A machine-learned model estimated all of the following values to approximate the stated functional; they are not calculations or measurements. Some random noise has been added.

Using ML-estimated HSE06, we find that the neutral binding energy (referenced to the two isolated neutral defects, positive if pairing is favoured) for a complex of Ca substituting for Ge and one Si atom in place of a host Ge atom at nearest-neighbour separation in germanium is about 0.0 eV.
Evaluating the dopant segregation energy for the Pd_i defect in the interfacial region of amorphous Zr0.8Sc0.2O1.9/Ge(001) (remark: an idealized interface; a learned potential made the glass) with ML-estimated r2SCAN gives about -0.65 eV.
Method: ML-estimated HSE06; property: binding energy (drop in energy from two distant neutral defects to one neutral pair); structure: an extra N atom between lattice sites directly beside the Zn monovacancy in zinc-blende ZnS; value: about 2.2 eV.
Method: ML-estimated HSE06; property: interstitial trapping energy; structure: the defect in germanium made by adding a single F interstitial to the dopant-decorated vacancy SbV (remark: all defects neutral); value: 1.82 eV.
Applied to substitutional Re on the W site paired with an added Mo atom on top of the layer at nearest-neighbour distance in monolayer WS2 (remark: all defects neutral), ML-estimated HSE06 gives the defect-defect binding energy as 2.0 eV.
The work of adhesion (energy per area to part the interface into relaxed surfaces, leaving the impurity where the energy is lower) that ML-estimated r2SCAN assigns to a film of Ir(111) on OsO2(110) (rutile structure) with 5.0 atoms/nm² of B at the interface (remark: not checked against measurements) is 2.7 J/m2.
According to ML-estimated HSE06, the total association energy (energy released when the vacancy and all dopants come together, all species neutral) for the S2Se2V cluster in silicon equals about 10.58 eV.
The entry for substitutional Sb on the O site next to the Fe interstitial in α-Al2O3 (remark: all defects neutral) records the ML-estimated HSE06 defect-pair binding energy as 3.87 eV.
